Task: estimate the ML-r2SCAN result for MgCuZn3 [Cmcm, #63].
Answer: plasma frequency 6.7 eV

Task: estimate the ML-r2SCAN result for GaRh2 [Immm, #71].
Answer: plasma frequency 5.1 eV

Task: estimate the ML-r2SCAN result for Mg8Fe7NiGe8 [P-1].
Answer: plasma frequency 1.7 eV

Task: estimate the ML-r²SCAN+rVV10 result for TbSb [Pm-3m, #221].
Answer: plasma frequency 4.1 eV

Q: What does ML-r2SCAN give for CoPdIrO6 [P-31c, #163]?
A: The plasma frequency is 1.0 eV.

Task: estimate the ML-r2SCAN result for La5FeTl3 [P63/mcm, #193].
Answer: plasma frequency 1.9 eV

Q: What does ML-r2SCAN give for Zr4AuN2P [P-6m2]?
A: The plasma frequency is 3.2 eV.

Task: estimate the ML-r2SCAN result for NiPdZn6 [P4/mmm].
Answer: plasma frequency 7.7 eV

Task: estimate the ML-r²SCAN+rVV10 result for La4Zr6Sc3Ir2 [Pbam].
Answer: plasma frequency 2.2 eV

Task: estimate the ML-r2SCAN result for NiCu2Zn3 [P4/mmm, #123].
Answer: plasma frequency 7.9 eV

Q: What does ML-r2SCAN give for YNi4Ga [Cmmm]?
A: The plasma frequency is 4.2 eV.

Q: What does ML-r2SCAN give for Rh3Pd2Pt3 [C2/m, #12]?
A: The plasma frequency is 5.8 eV.

Q: What does ML-r2SCAN give for Ca3Ag4Si3 [Amm2, #38]?
A: The plasma frequency is 3.6 eV.

Task: estimate the ML-r²SCAN+rVV10 result for RbKAu2Te2 [P-3m1, #164].
Answer: plasma frequency 0.9 eV

Q: What does ML-r2SCAN give for Cu2PdAs [Cmcm, #63]?
A: The plasma frequency is 4.9 eV.

Task: estimate the ML-r²SCAN, from the Fermi surface result for Ba3Sr3Tc8O24 [P4/m, #83].
Answer: mean plasma frequency 2.2 eV

Q: What does ML-r2SCAN give for In4CuIr2Pt2 [P-6]?
A: The plasma frequency is 4.7 eV.

Task: estimate the ML-r2SCAN result for Sc6PtGa5 [Cmmm, #65].
Answer: plasma frequency 2.8 eV

Q: What does ML-r2SCAN give for Hf4Zn27Pt9S8 [R-3m, #166]?
A: The plasma frequency is 2.6 eV.

Q: What does ML-r2SCAN give for Sc3PdIn [Fmmm, #69]?
A: The plasma frequency is 2.4 eV.

Q: What does ML-r2SCAN give for FePd4Pt4Au6 [Amm2]?
A: The plasma frequency is 4.7 eV.

Task: estimate the ML-r2SCAN result for TmTa3Mn [Cm, #8].
Answer: plasma frequency 2.4 eV

Task: estimate the ML-r2SCAN result for YCu4Al [Cmcm].
Answer: plasma frequency 4.8 eV

Task: estimate the ML-r2SCAN result for ScZr2Ga9 [P4/mmm].
Answer: plasma frequency 6.4 eV

Task: estimate the ML-r2SCAN result for Ca2Zn12Ga5 [R-3m, #166].
Answer: plasma frequency 4.7 eV

Q: What does ML-r2SCAN give for SrLaYMgRu4 [P1, #1]?
A: The plasma frequency is 2.4 eV.

Task: estimate the ML-r2SCAN result for MnCr2Ge2Ru2Au [Imm2, #44].
Answer: plasma frequency 2.3 eV

Q: What does ML-r2SCAN give for Nb6MoNi [I4/mmm, #139]?
A: The plasma frequency is 4.6 eV.

Task: estimate the ML-r2SCAN result for BaLaAu4 [P6/mmm, #191].
Answer: plasma frequency 4.1 eV

Task: estimate the ML-r2SCAN result for Be2RhPdGe2 [P-6m2, #187].
Answer: plasma frequency 5.6 eV

Task: estimate the ML-r2SCAN result for Hf6Ga3NiRu6 [I4mm, #107].
Answer: plasma frequency 2.2 eV

Task: estimate the ML-r2SCAN result for Tb2RuB6 [Pbam].
Answer: plasma frequency 1.5 eV